Surrogate-model predictions

monoclinic hafnium(IV) oxide [P2₁/c], (O_Hf–Al_Hf) defect complex | surrogate HSE06 (remark: shallow levels aren't counted) | (-2/-3) CTL above the VBM 3.53 eV